Compound	Space group	Theory	Result
monoclinic Mg4Al2Te7	#5	ML-r²SCAN+rVV10	effective hole mass 1.20 m_0
tetragonal CsAgH2	#122	ML-r2SCAN	effective hole mass 1.17 m_0
monoclinic Rb2SrThTe4	#10	ML-r²SCAN+rVV10	effective hole mass 0.91 m_0
trigonal CaTiCl6	#162	ML-r²SCAN+rVV10	effective hole mass 2.47 m_0
monoclinic Rb4In3PO9	#15	ML-r2SCAN	effective hole mass 11.0 m_0
trigonal Cd2SeS	#156	ML-r2SCAN	effective hole mass 1.00 m_0
orthorhombic CsLiCu2Br4	#23	ML-r²SCAN+rVV10	effective hole mass 1.69 m_0
orthorhombic K2USb2O9	#42	ML-r2SCAN	effective hole mass 3.09 m_0
orthorhombic K2InSb2	#62	ML-r²SCAN+rVV10	effective hole mass 1.27 m_0
orthorhombic Fe3Co3OF11	#62	ML-r²SCAN+U	effective hole mass 39 m_0
CsKAs2P	P2	ML-r2SCAN	effective hole mass 1.00 m_0
monoclinic LiCaPS4	#11	ML-r2SCAN	effective hole mass 1.14 m_0
rhombohedral HgCdBr2	#160	ML-r²SCAN+rVV10	effective hole mass 1.02 m_0
triclinic MgCuO3	#2	ML-r²SCAN+U	effective hole mass 4.1 m_0
TaZn2P3	Cmc21	ML-HSE06 with spin-orbit coupling where it matters, averaged at 300 K, over all directions	HSE06 mean hole effective mass m_h* 0.69 m_0
triclinic TaCd3CoSbO9	#1	ML-r²SCAN+U	effective hole mass 7.3 m_0
RbBSe2	C2/c	ML-r²SCAN+rVV10	effective hole mass 1.23 m_0
monoclinic PbMg(SO4)2	#12	ML-r2SCAN	effective hole mass 2.80 m_0
orthorhombic Y3IrSe6	#58	ML-r2SCAN	effective hole mass 0.82 m_0
rhombohedral Cs2Pd(OH)6	#148	ML-r2SCAN	effective hole mass 7.4 m_0
orthorhombic strontium pyroantimonate (Sr2Sb2O7)	#74	ML-r²SCAN, averaged at 300 K, over all directions	avg. m_h* 2.15 m_0
orthorhombic BeB4O7	#31	ML-r2SCAN	effective hole mass 3.4 m_0
trigonal KPbYCl6	#163	ML-r²SCAN+rVV10	effective hole mass 10.1 m_0
monoclinic Tl2Cd7Te10	#5	ML-r²SCAN+rVV10	effective hole mass 0.65 m_0
orthorhombic Hg2CaO2S	#36	ML-HSE06+SOC	effective hole mass 1.84 m_0
triclinic Rb2MgNp3TiP2O19	#2	ML-r²SCAN+U	effective hole mass 21.0 m_0
In2SnP4SeS14	C2	ML-r²SCAN+rVV10	effective hole mass 1.98 m_0
cubic Li3LaN2	#206	ML-r2SCAN	effective hole mass 2.16 m_0
triclinic CsRh(SO4)2	#2	ML-r2SCAN	effective hole mass 5.9 m_0
C5H6N2O2S	P-1	ML-r²SCAN+rVV10	effective hole mass 6.4 m_0
Gd3Si2O6I5	C2/m	ML-r2SCAN	effective hole mass 2.00 m_0
monoclinic C3H10N9NaO5	#7	ML-r²SCAN+rVV10	effective hole mass 11.3 m_0